Task: estimate the ML-r2SCAN result for amorphous SiO2/HfO2 with an oxide layer of 50% Nb and 50% Te (remark: a learned potential made the glass; this method failed a lab check; the HfO2 is largely crystalline).
Answer: threshold shift -0.635 V